a-SiO<sub>2</sub>/a-HfO<sub>2</sub> heterostructure with a ternary oxide interlayer of 75 cation% Be and 25 cation% Ho by ML-r2SCAN meta-GGA (remark: a learned potential made the glass; this method failed a lab check; the HfO2 is largely crystalline) → V<sub>t</sub> shift -0.066 V
a-SiO<sub>2</sub>/a-HfO<sub>2</sub> heterostructure with a ternary oxide interlayer of 50 cation% La and 50 cation% Yb by ML-r2SCAN meta-GGA (remark: a learned potential made the glass; this method failed a lab check; the HfO2 is largely crystalline) → V<sub>t</sub> shift -0.468 V